# Values estimated by a neural network for materials that may not exist (not simulated directly)

Q: What does ML-r2SCAN+U shifted to the HSE06 gap give for MnO<sub>6</sub>Th<sub>2</sub> (P4)?
A: The birefringence Δn at 589 nm is 0.069.

Q: What does ML-r2SCAN+rVV10 shifted to the HSE06 gap give for C<sub>24</sub>H<sub>24</sub>AlN<sub>2</sub>O<sub>8</sub> (P-1)?
A: The birefringence Δn at 589 nm is 0.43.

Task: estimate the ML-r2SCAN+rVV10 shifted to the HSE06 gap result for ordered Sn<sub>0.2</sub>Ge<sub>0.8</sub>Se (Pnma).
Answer: birefringence Δn at 589 nm 0.56

Q: What does ML-r2SCAN shifted to the HSE06 gap give for Al<sub>2</sub>HO<sub>5</sub>P (P-1)?
A: The birefringence Δn at 589 nm is 0.0197.

Q: What does ML-r2SCAN+rVV10 shifted to the HSE06 gap give for FrCs3Rb4TeSe3 (P-4)?
A: The birefringence Δn at 589 nm is 0.0095.

Q: What does ML-r2SCAN+rVV10 shifted to the HSE06 gap give for Rb3Tl4InBr8 (P212121)?
A: The birefringence Δn at 589 nm is 0.0155.

Task: estimate the ML-r2SCAN+rVV10 shifted to the HSE06 gap result for GaGe<sub>4</sub>KSe<sub>10</sub> (I-4).
Answer: birefringence Δn at 589 nm 0.112

Q: What does ML-r2SCAN+rVV10 shifted to the HSE06 gap give for C9H25NOPbSi2 (P-1)?
A: The birefringence Δn at 589 nm is 0.055.

Q: What does ML-r2SCAN+rVV10 shifted to the HSE06 gap give for Ag<sub>2</sub>Ba<sub>2</sub>Cl<sub>10</sub>Cu<sub>2</sub>Re (C2)?
A: The birefringence Δn at 589 nm is 0.112.

Task: estimate the ML-r2SCAN shifted to the HSE06 gap result for K<sub>2</sub>O<sub>6</sub>SnTe (P2<sub>1</sub>/c).
Answer: birefringence Δn at 589 nm 0.0130

Q: What does ML-r2SCAN shifted to the HSE06 gap give for Ca2SnO2Se2 (C2/m)?
A: The birefringence Δn at 589 nm is 0.41.

Q: What does ML-r2SCAN shifted to the HSE06 gap give for B<sub>2</sub>La<sub>3</sub>O<sub>9</sub>Sc (P-3m1)?
A: The birefringence Δn at 589 nm is 0.0158.

Q: What does ML-r2SCAN shifted to the HSE06 gap give for Gd<sub>4</sub>La<sub>4</sub>O<sub>11</sub> (P1)?
A: The birefringence Δn at 589 nm is 0.34.

Q: What does ML-r2SCAN+rVV10 shifted to the HSE06 gap give for TlUCl6 (R-3)?
A: The birefringence Δn at 589 nm is 0.0105.

Q: What does ML-r2SCAN shifted to the HSE06 gap give for CuPbS<sub>6</sub>Si<sub>2</sub> (C2/c)?
A: The birefringence Δn at 589 nm is 0.50.

Q: What does ML-r2SCAN+rVV10 shifted to the HSE06 gap give for Be6BPO4N4 (P-42m)?
A: The birefringence Δn at 589 nm is 0.054.

Q: What does ML-r2SCAN+rVV10 shifted to the HSE06 gap give for C14H9ClZrS (P21)?
A: The birefringence Δn at 589 nm is 0.35.

Task: estimate the ML-r2SCAN shifted to the HSE06 gap result for BaMgN<sub>3</sub>Ta (P2<sub>1</sub>/m).
Answer: birefringence Δn at 589 nm 0.247

Q: What does ML-r2SCAN shifted to the HSE06 gap give for GeKMgRb (Amm2)?
A: The birefringence Δn at 589 nm is 1.24.

Q: What does ML-r2SCAN+rVV10 shifted to the HSE06 gap give for CdSe<sub>2</sub>Sr (Pmc2<sub>1</sub>)?
A: The birefringence Δn at 589 nm is 0.076.

Task: estimate the ML-r2SCAN shifted to the HSE06 gap result for GeK<sub>2</sub>O<sub>15</sub>Si<sub>6</sub> (P-1).
Answer: birefringence Δn at 589 nm 0.0094

Q: What does ML-r2SCAN shifted to the HSE06 gap give for O<sub>6</sub>V<sub>2</sub>Zn (C2/m)?
A: The birefringence Δn at 589 nm is 0.26.

Q: What does ML-r2SCAN+U shifted to the HSE06 gap give for C<sub>2</sub>H<sub>6</sub>KO<sub>10</sub>P<sub>2</sub>V<sub>2</sub> (P-1)?
A: The birefringence Δn at 589 nm is 0.126.

Task: estimate the ML-r2SCAN shifted to the HSE06 gap result for F<sub>6</sub>LiNaRu (P312).
Answer: birefringence Δn at 589 nm 0.040